Approximate values from a learned model for known or invented materials.

## ZnO/Mg0.3125Cd0.25Zn0.4375O on InN(10−10)
ML-HSE06 with spin–orbit coupling results
remark: this method failed a lab check
hole barrier from the first layer into the second: 0.26 eV

## InAs/In0.3125Ga0.6875As0.1875Sb0.8125, strained to InP (001)
ML-HSE06 with spin–orbit coupling results
remark: this method failed a lab check
hole barrier from the first layer into the second: -0.67 eV

## In0.5Ga0.5As0.0625Sb0.9375/In0.5Al0.5As0.3125Sb0.6875, strained to In0.125Ga0.875Sb (001)
ML-HSE06 with spin–orbit coupling results
remark: this method failed a lab check
hole barrier from the first layer into the second: 0.41 eV

## In0.375Ga0.625As0.8125P0.1875/In0.625Al0.375P, strained to GaP (001)
ML-HSE06 with spin–orbit coupling results
remark: this method failed a lab check
hole barrier from the first layer into the second: 0.69 eV

## AlSb/In0.25Al0.75Sb on In0.25Ga0.75Sb(001)
ML-HSE06 with spin–orbit coupling results
remark: this method failed a lab check
hole barrier from the first layer into the second: -0.12 eV

## InAs0.9375P0.0625/In0.1875Ga0.8125Sb on InAs0.5P0.5(001)
ML-HSE06 with spin–orbit coupling results
remark: this method failed a lab check
hole barrier from the first layer into the second: -0.76 eV

## GaAs/GaAs0.75P0.25 on GaP(001)
ML-HSE06 with spin–orbit coupling results
remark: this method failed a lab check
hole barrier from the first layer into the second: 0.15 eV

## In0.375Al0.625P/ZnSe0.9375Te0.0625, strained to AlAs0.9375Sb0.0625 (110)
ML-HSE06 with spin–orbit coupling results
remark: this method failed a lab check
hole barrier from the first layer into the second: 0.13 eV

## InAs/In0.5625Ga0.4375As0.125P0.875 on InAs(001)
ML-HSE06 with spin–orbit coupling results
remark: this method failed a lab check
hole barrier from the first layer into the second: 0.03 eV

## Si0.75Ge0.15625Sn0.09375/Si0.875Ge0.125, strained to Si0.5Ge0.5 (001)
ML-HSE06 with spin–orbit coupling results
remark: this method failed a lab check
hole barrier from the first layer into the second: 0.21 eV

## Cd0.3125Mg0.6875S/Al0.5Ga0.5As, strained to AlSb (001)
ML-HSE06 with spin–orbit coupling results
remark: this method failed a lab check
hole barrier from the first layer into the second: -1.74 eV

## In0.4375Ga0.5625As0.6875P0.3125/In0.5Al0.375Ga0.125P on GaAs(001)
ML-HSE06 with spin–orbit coupling results
remark: this method failed a lab check
hole barrier from the first layer into the second: 0.68 eV

## GaAs0.25Sb0.75/In0.8125Ga0.1875As0.5P0.5, strained to GaSb (001)
ML-HSE06 with spin–orbit coupling results
remark: this method failed a lab check
hole barrier from the first layer into the second: 0.55 eV

## In0.9375Ga0.0625As/In0.1875Al0.8125As0.8125Sb0.1875, strained to GaSb (110)
ML-HSE06 with spin–orbit coupling results
remark: this method failed a lab check
hole barrier from the first layer into the second: 0.03 eV

## Si/Si0.1875Ge0.71875Sn0.09375, strained to Ge (001)
ML-HSE06 with spin–orbit coupling results
remark: this method failed a lab check
hole barrier from the first layer into the second: -0.55 eV

## Si0.125Ge0.875/Al0.75Ga0.25As, strained to GaSb (001)
ML-HSE06 with spin–orbit coupling results
remark: this method failed a lab check
hole barrier from the first layer into the second: 0.82 eV